Surrogate-model predictions

| Crystal | Symmetry | System | Theory | Migration barrier [eV] |
|---|---|---|---|---|
| corundum Al2O3 | R-3c | migration of the Ru interstitial, q=+3 | surrogate DFT-HSE06 | 4.05 |